Properties predicted by machine learning for possibly hypothetical materials (not calculations):

ML-r2SCAN+rVV10 predicts that amorphous silicon calcium oxynitride (Si0.68Ca0.32O0.415N0.843) (remark: a learned potential made the glass) has a Young's modulus of 137 GPa.